| compound | theory | n-type barrier height [eV] |
|---|---|---|
| interface between Tl(0001) and NaTaO3(010) (orthorhombic perovskite structure) | ML-r2SCAN+rVV10 with HSE06 band edges | 0.4 |
| interface between Bi(0001) and Y2SiO5(001) (X2 oxyorthosilicate structure) | ML-r2SCAN+rVV10 with HSE06 band edges | 3.6 |
| interface between Rh(111) and La2O3(0001) (A-type sesquioxide structure) | ML-r2SCAN+rVV10 with HSE06 band edges | 2.6 |
| interface between Li(110) and SnO2(101) (rutile structure) | ML-r2SCAN+rVV10 with HSE06 band edges | -0.5 |